Values estimated by a neural network for materials that may not exist (not first-principles results):

crystal	space group	system	theory	remark	result
cubic Cs2InHfV3O12	P213	-	ML-GW (G₀W₀@r2SCAN)	-	estimated VBM–CBM gap 5.84 eV
hexagonal Sc5Si3(0001)/orthorhombic GdAlO3(100) stack	-	-	ML-r2SCAN+rVV10	this method failed a lab check	interface separation energy 1.95 J/m²
C10H12INO3	P21	-	ML-r2SCAN+rVV10	-	CBM effective mass 6.9 m_e
ZnAl2SiAs4	I-4	(105) surface	ML-r²SCAN	-	surface energy 0.88 J/m²
Cmcm ZrSi2(001) on Pnma HfAgS2(101), fit 2	-	-	ML-r2SCAN+rVV10 with HSE06 band edges	this method failed a lab check	barrier height ΦBn 0.52 eV
β-Al0.25In0.25Ga1.5O3/β-Al0.75In0.5Ga0.75O3 heterojunction (substrate: β-AlGaO3(001))	-	-	an ML model of a dielectric-dependent hybrid with spin–orbit coupling	this method failed a lab check	VBM of the first layer relative to the second layer -0.12 eV
amorphous Al58Ti29Zr13	-	-	ML-r2SCAN+rVV10	a learned potential made the glass	ΔEf -0.25 eV per atom
GaP0.0625As0.9375/In0.125Al0.75Ga0.125P heterojunction (substrate: GaAs(001))	-	-	ML-HSE06 with spin–orbit coupling	this method failed a lab check	CBM of the second layer relative to the first layer -0.17 eV
SrHfO3/Sr0.5Pb0.5Sn0.25Ti0.75O3 heterojunction (substrate: LaLu0.75Y0.25O3(001))	-	-	an ML model of a dielectric-dependent hybrid with spin–orbit coupling	this method failed a lab check	VBM of the first layer relative to the second layer -1.10 eV
cubic Na2MoO3(SO3)	P213	-	ML-r²SCAN	-	CBM effective mass 16.9 m_e
orthorhombic SrSn(010) on a cubic HfO2(110) substrate	-	-	ML-r2SCAN+rVV10 with HSE06 band edges	this method failed a lab check	barrier height ΦBn 0.95 eV
Co(0001) coating on NaTaO3(001)	-	-	ML-r2SCAN+rVV10 with HSE06 band edges	-	barrier height ΦBn 0.28 eV
R-3m GaGeTe(0001) on P-43m Cu3TaTe4(100)	-	-	ML-r2SCAN+rVV10	this method failed a lab check	interface separation energy 0.47 J/m²
BaTi(GaO3)2	R-3	(10-14) surface	an ML model of the study of adsorption in HSE06+D4 (starting from r2SCAN's structures)	-	energy of adsorption of hydrogen from D4-corrected HSE06 0.04 eV
Pb(111) coating on Bi2O3(−101)	-	-	ML-r2SCAN+rVV10 with HSE06 band edges	-	barrier height ΦBn 1.37 eV
amorphous Ti0.36Sr0.32Si0.32O1.181N0.333	-	-	ML-r²SCAN	a learned potential made the glass	formation energy E_f -2.71 eV per atom
orthorhombic Cd23PtZr4O32	Cmmm	-	ML-r²SCAN	-	bulk modulus B0 138 GPa
tetragonal Mn2Pt8As	P4/mmm	-	ML-r²SCAN	-	G 77 GPa
rhombohedral LaTiP2	R-3m	-	ML-r²SCAN	-	G 61 GPa
Ge0.875Si0.125/Ge0.25Si0.75 heterojunction (substrate: Ge(110))	-	-	ML-HSE06 with spin–orbit coupling	this method failed a lab check	VBM of the first layer relative to the second layer 0.36 eV
amorphous La49Zr30Al11Hf10 oxynitride with 34% N	-	-	ML-r2SCAN with HSE06's shift	a learned potential made the glass; this method failed a lab check	estimated Tauc gap 3.37 eV
cubic GaAs	F-43m	interchange of one Ga atom and one As atom, charge: 0	ML-r²SCAN	-	swap energy ΔE_swap for two nearby atoms 2.27 eV
tetragonal YPaO4	I41/amd	-	ML-HSE	-	estimated VBM–CBM gap 4.50 eV
orthorhombic MgCd2Te3(010) slab	Imm2	from the bulk band edges	ML-r²SCAN	-	ionization potential (IP) 5.79 eV
β″-MgAl3(110) slab	-	-	ML-r²SCAN	-	work function 4.00 eV
VH2/Si(001) Schottky junction, with In segregated at the interface	-	-	ML-r2SCAN with HSE06 band edges	this method failed a lab check	barrier height ΦBn 0.44 eV
amorphous Fe80Ti13Sr7	-	-	ML-r²SCAN	a learned potential made the glass; the modulus is about 15% above a fully relaxed glass's	E-modulus 98 GPa
orthorhombic SrCu2Ge2O7	Pnma	-	ML-r2SCAN+U	-	estimated VBM–CBM gap 2.46 eV
tetragonal RbIO4	I41/a	-	ML-r²SCAN	-	ε(0) 5.54
triclinic C21H12F3NO3(01-1) slab	P-1	-	ML-r2SCAN+rVV10	-	ionization potential (IP) 5.65 eV
trigonal Ta6CO(11-20) slab	P-31c	-	ML-r²SCAN	-	work function 3.90 eV
trigonal CaCu2S2	P-3m1	carbon atom occupying a sulfur lattice site	ML-r2SCAN with HSE06 band edges	further charges may be stable	(0/-) thermodynamic transition level above the valence band edge 0.83 eV